These calculated values have been blurred a little, so none is exact

approximate HSE06 run on 4H-SiC (P63mc), Al on Si's site next to P on C's site finished: binding energy (Fermi level at the valence band maximum, positive = bound) = 0.43 eV
approximate HSE06 run on HfZrO4 (Pc), W on Hf's site next to Y on Hf's site, an ordered alloy (remark: some electrons of W_Hf–Y_Hf(-4) may be the host's own) finished: transition level (−2/−4) above Ev = 4.36 eV
approximate HSE06 run on monoclinic HfO2 (P21/c), In on Hf's site next to Si on Hf's site (remark: the host may rearrange around In_Hf–Si_Hf(+2); the host may rearrange around In_Hf(+1)) finished: binding energy ((In_{Hf}-Si_{Hf})[+2] formed from In_{Hf}[+1] + Si_{Hf}[+1], positive = bound) = 0.19 eV
approximate HSE06 run on alpha-quartz silicon(IV) oxide (P3₂21), Al_{Si}–Hf_{Si} complex (remark: the host may rearrange around Al_Si–Hf_Si(+1)) finished: donor level (+1/0) above Ev = -0.06 eV
approximate HSE06 run on wurtzite gallium mononitride (P6₃mc), P_{N}–Beᵢ complex (remark: the host may rearrange around P_N–Be_i(0)) finished: binding energy (Fermi level at the conduction band minimum, positive = bound) = 0.1 eV
approximate HSE06 run on alpha-aluminium oxide (R3̄c), F_{O}–Zr_{Al} complex finished: acceptor level (0/−1) below Ec = 1.08 eV
approximate HSE06 run on monoclinic zirconium oxide, Al_{Zr}–Ga_{Zr} complex (remark: the host may rearrange around Al_Zr–Ga_Zr(+2); the host may rearrange around Al_Zr(+1); the host may rearrange around Ga_Zr(+1)) finished: binding energy ((Al_{Zr}-Ga_{Zr})[+2] formed from Al_{Zr}[+1] + Ga_{Zr}[+1], positive = bound) = 1.53 eV
approximate HSE06 run on BN (F-43m), Si on B's site next to a vacancy of N (remark: v_N can rearrange into a lower defect) finished: binding energy ((Si_{B}-V_{N})[−1] formed from Si_{B}[0] + V_{N}[−1], positive = bound) = 6.24 eV
approximate HSE06 run on cubic yttrium(III) oxide (Ia3̄), F_{O}–Ge_{Y} complex finished: binding energy ((F_{O}-Ge_{Y})[−2] formed from F_{O}[−1] + Ge_{Y}[−1], positive = bound) = 1.07 eV
approximate r²SCAN run on ordered zincblende SiGe, Sᵢ diffusion, neutral charge state (remark: The program warned of excitonic_instability at the lowest form or on the highest hop, so an electronic state may not be the lowest; At the highest saddle the closed shell isn't the lowest electronic state) finished: migration barrier for 3D diffusion = 2.2 eV
approximate r²SCAN run on zincblende boron monoarsenide, Coᵢ diffusion, 1+ charge state, unpaired electrons: 2 finished: migration barrier for 3D diffusion = 1.96 eV
approximate HSE06 run on cubic scandium(III) oxide (Ia3̄), Mg_{Sc}–Si_{Sc} complex finished: transition level (0/−2) above Ev = 5.14 eV
approximate HSE06 run on monoclinic gallia, Be_{Ga}–Fe_{Ga} complex finished: acceptor level (0/−1) above Ev = 1.42 eV
approximate HSE06 run on zinc-blende InP (F-43m), Sn on In's site next to Sn on In's site finished: binding energy ((Sn_{In}-Sn_{In})[+2] formed from Sn_{In}[+1] + Sn_{In}[+1], positive = bound) = -0.14 eV
approximate HSE06 run on diamond cubic elemental silicon, Zn_{Si}–Niᵢ complex (remark: at or just beyond a band edge in HSE06) finished: double acceptor level (−1/−2) above Ev = 1.29 eV
approximate HSE06 run on garnet Y₃Al₅O₁₂, Pdᵢ diffusion, neutral charge state finished: migration barrier for 3D diffusion = 0.63 eV